Estimates for ideal, clean interfaces

| compound | functional | remark | work of separation W$_{sep}$ [J/m2] |
|---|---|---|---|
| film of D03 LaMg$_3$ (100) on TaN (10$\bar{1}$0) (P$\bar{6}$m2) | ML-estimated r2SCAN+rVV10 | - | 2.26 |
| film of γ-Ni (111) on rhombohedral RbTmS$_2$ (10$\bar{1}$1) | ML-estimated r2SCAN+rVV10 | this method failed a lab check: work of separation | 1.15 |
| P4/mmm FePd(101) on Pnnm PtO2(100) | ML-estimated r2SCAN+rVV10 | this method failed a lab check: work of separation | 3.82 |
| film of orthorhombic NiSi (111) on B2 YbIn (110) | ML-estimated r2SCAN+rVV10 | - | 2.67 |
| film of A15 W (110) on monoclinic Nb$_2$Se$_3$ (10$\bar{1}$) | ML-estimated r2SCAN+rVV10 | - | 2.13 |
| film of hexagonal Zr$_5$Si$_3$ (10$\bar{1}$0) on cubic LuNiSb (110) | ML-estimated r2SCAN+rVV10 | this method failed a lab check: work of separation | 2.79 |
| Au(111) on Pb-ended PbTiO3(100) (tetragonal perovskite structure) | ML-estimated r2SCAN+rVV10 | this method failed a lab check: a work of adhesion's change between two substrates | 0.73 |
| film of body-centered cubic V (100) on cubic Co$_3$O$_4$ (100) | ML-estimated r2SCAN+rVV10 | this method failed a lab check: work of separation | 5.31 |